Approximate values from a learned model for materials that may not exist.

With ML-HSE06 with spin–orbit coupling, we obtain for GaP0.875As0.125/Ga0.9375In0.0625As on a (110) In0.125Ga0.875As substrate (remark: this method failed a lab check) a VBM of GaAs0.125P0.875 relative to In0.0625Ga0.9375As of -0.25 eV.
With ML-HSE06 with spin–orbit coupling, we obtain for Ge0.28125Si0.71875/GaP0.0625As0.9375 on a (001) GaAs substrate (remark: this method failed a lab check) a VBM of Si0.71875Ge0.28125 relative to GaAs0.9375P0.0625 of 0.10 eV.
With ML-HSE06 with spin–orbit coupling, we obtain for Al0.5Ga0.5As0.625P0.375/AlAs on GaAs(001) (remark: this method failed a lab check) a VBM of Al0.5Ga0.5As0.625P0.375 relative to AlAs of 0.18 eV.
Calculations on Al0.6875Ga0.3125As0.5P0.5/GaP on a (001) GaAs substrate with ML-HSE06 with spin–orbit coupling (remark: this method failed a lab check) yield a VBM of Al0.6875Ga0.3125As0.5P0.5 relative to GaP of -0.27 eV.
Calculations on Al0.8125In0.1875P/Al0.4375Ga0.5625As0.75Sb0.25 on a (001) GaAs substrate with ML-HSE06 with spin–orbit coupling (remark: this method failed a lab check) yield a VBM of In0.1875Al0.8125P relative to Al0.4375Ga0.5625As0.75Sb0.25 of -1.06 eV.
With ML-HSE06 with spin–orbit coupling, we obtain for Ga0.5Al0.5As/Al0.1875In0.8125As on a (110) MgS0.6875Se0.3125 substrate (remark: this method failed a lab check) a VBM of Al0.5Ga0.5As relative to In0.8125Al0.1875As of -0.38 eV.
Calculations on Ga0.8125Al0.1875N/In0.1875Al0.6875Ga0.125N on a (10−10) Al0.1875Ga0.8125N substrate with ML-HSE06 with spin–orbit coupling (remark: this method failed a lab check) yield a VBM of Al0.1875Ga0.8125N relative to In0.1875Al0.6875Ga0.125N of 0.15 eV.
With ML-HSE06 with spin–orbit coupling, we obtain for Ga0.375In0.625As/AlSb on a (001) In0.5Al0.5As substrate (remark: this method failed a lab check) a VBM of In0.625Ga0.375As relative to AlSb of -0.43 eV.
Calculations on AlP0.5As0.5/Ge0.875Si0.125 on a (001) Ge substrate with ML-HSE06 with spin–orbit coupling (remark: this method failed a lab check) yield a VBM of AlAs0.5P0.5 relative to Si0.125Ge0.875 of -1.25 eV.
Calculations on GaAs/Al0.625In0.375P on a (110) InP substrate with ML-HSE06 with spin–orbit coupling (remark: this method failed a lab check) yield a VBM of GaAs relative to In0.375Al0.625P of 0.70 eV.
With ML-HSE06 with spin–orbit coupling, we obtain for Ge/Al0.1875Ga0.8125As0.75P0.25 on a (110) GaAs substrate (remark: this method failed a lab check) a VBM of Ge relative to Al0.1875Ga0.8125As0.75P0.25 of 0.79 eV.
With ML-HSE06 with spin–orbit coupling, we obtain for GaP0.25As0.75/In0.5Al0.5As0.25P0.75 on a (001) GaAs substrate (remark: this method failed a lab check) a VBM of GaAs0.75P0.25 relative to In0.5Al0.5As0.25P0.75 of 0.49 eV.
With ML-HSE06 with spin–orbit coupling, we obtain for CdTe0.125S0.875/Ga0.125In0.875As on a (001) InP substrate (remark: this method failed a lab check) a VBM of CdS0.875Te0.125 relative to In0.875Ga0.125As of -0.99 eV.
Calculations on Zn0.875Mg0.125O/Zn0.9375Mg0.0625O on a (0001) GaN substrate with ML-HSE06 with spin–orbit coupling (remark: this method failed a lab check) yield a VBM of Mg0.125Zn0.875O relative to Mg0.0625Zn0.9375O of -0.05 eV.
Calculations on Cd0.5Hg0.5Se/In0.0625Al0.9375As0.375Sb0.625 on a (001) GaSb substrate with ML-HSE06 with spin–orbit coupling (remark: this method failed a lab check) yield a VBM of Hg0.5Cd0.5Se relative to In0.0625Al0.9375As0.375Sb0.625 of -0.58 eV.
With ML-HSE06 with spin–orbit coupling, we obtain for In0.5Ga0.5P/ZnS0.5625Se0.4375 on GaAs(001) (remark: this method failed a lab check) a VBM of In0.5Ga0.5P relative to ZnS0.5625Se0.4375 of 0.60 eV.
Calculations on GaSb0.375As0.625/Al0.1875In0.8125As on a (001) InP substrate with ML-HSE06 with spin–orbit coupling (remark: this method failed a lab check) yield a VBM of GaAs0.625Sb0.375 relative to In0.8125Al0.1875As of 0.37 eV.
Calculations on In0.625Al0.25Ga0.125As0.4375Sb0.5625/AlSb0.4375As0.5625 on a (001) GaSb substrate with ML-HSE06 with spin–orbit coupling (remark: this method failed a lab check) yield a VBM of In0.625Al0.25Ga0.125As0.4375Sb0.5625 relative to AlAs0.5625Sb0.4375 of 0.32 eV.
With ML-HSE06 with spin–orbit coupling, we obtain for MgTe0.625S0.375/ZnTe on a (001) InP substrate (remark: this method failed a lab check) a VBM of MgS0.375Te0.625 relative to ZnTe of -0.82 eV.
With ML-HSE06 with spin–orbit coupling, we obtain for Al0.875Ga0.125As0.9375P0.0625/Ge0.0625Si0.9375 on a (001) Si0.5Ge0.5 substrate (remark: this method failed a lab check) a VBM of Al0.875Ga0.125As0.9375P0.0625 relative to Si0.9375Ge0.0625 of -0.28 eV.
Calculations on Al0.5625Ga0.4375As0.9375P0.0625/Cd0.5625Zn0.4375S on a (001) InP substrate with ML-HSE06 with spin–orbit coupling (remark: this method failed a lab check) yield a VBM of Al0.5625Ga0.4375As0.9375P0.0625 relative to Zn0.4375Cd0.5625S of 1.17 eV.
Calculations on In0.25Al0.4375Ga0.3125N/Al0.25Ga0.75N on Cd0.24Zn0.76O(10−10) with ML-HSE06 with spin–orbit coupling (remark: this method failed a lab check) yield a VBM of In0.25Al0.4375Ga0.3125N relative to Al0.25Ga0.75N of -0.04 eV.
With ML-HSE06 with spin–orbit coupling, we obtain for In0.125Al0.875As0.5Sb0.5/GaP on GaP(001) (remark: this method failed a lab check) a VBM of In0.125Al0.875As0.5Sb0.5 relative to GaP of 1.00 eV.
Calculations on MgSe0.0625S0.9375/Zn0.1875Mg0.8125S0.875Se0.125 on a (110) Ge substrate with ML-HSE06 with spin–orbit coupling (remark: this method failed a lab check) yield a VBM of MgS0.9375Se0.0625 relative to Zn0.1875Mg0.8125S0.875Se0.125 of -0.27 eV.